# Estimates from a network trained on simulations for materials that may not exist

When Si2H6AlCl3Te [Pbcm, No. 57] is calculated with ML-r²SCAN+rVV10, the distance to the next conduction band is 0.0 eV.

We ran ML-r2SCAN on V$_{4}$TaTh$_{2}$ [C2/m, no. 12] and found that its wavelength (dip in reflectance) is 519 nm.

When Ca$_{3}$TcH$_{8}$ [I$\bar{4}$2m, no. 121] is calculated with ML-r²SCAN shifted to the HSE06 gap, the onset of direct absorption at 10 per μm is 2.9 eV.

When ScSb$_{3}$O$_{6}$ [R$\bar{3}$m, no. 166] is calculated with ML-r²SCAN+rVV10, the vibrational free energy (50 K) is 59 meV/atom.

When Mo$_{2}$AlSi$_{3}$ [P4mm, no. 99] is calculated with ML-r2SCAN, the permittivity at 633 nm (ε1) is 17.

When LaAgAl$_{2}$Si [I4mm, no. 107] is calculated with ML-r2SCAN, the rms Fermi velocity is 4.8 ×10⁵ m/s.

We ran ML-r²SCAN+rVV10 with HSE06 band edges on a hexagonal WC(10$\bar{1}$0) contact to cubic LiF(100) (remark: this method failed a lab check) and found that its hole barrier is 4.4 eV.

We ran ML-r2SCAN on LaAuSeO$_{6}$ [P$\bar{3}$1c, no. 163] and found that its isochoric specific heat at 298 K is 0.33 J/(g K).

We ran ML-HSE06 + spin-orbit coupling on the interface of GaSb with Al$_{0.0625}$Ga$_{0.9375}$As$_{0.0625}$Sb$_{0.9375}$, strained to InP (001) and found that its predicted second layer's gap is 0.7 eV.

We ran ML-r²SCAN with HSE06 band edges on the silicon self-interstitial (Si$_{i}$) in MgSiN$_{2}$ (magnesium silicon nitride) [Pna2$_{1}$, no. 33] (optimal growth conditions for forming the defect) (remark: further charges may be stable) and found that its formation energy with Fermi level at valence band top (charge -1) is 12.0 eV.

We ran ML-r2SCAN on K$_{2}$Zn$_{2}$Pt$_{3}$O$_{9}$ [P1, no. 1] and found that its highest polar longitudinal frequency is 664 cm-1.

When Y$_{4}$MgTe$_{7}$ [R$\bar{3}$, no. 148] is calculated with ML-r²SCAN+rVV10, the predicted least direct gap is 1.5 eV.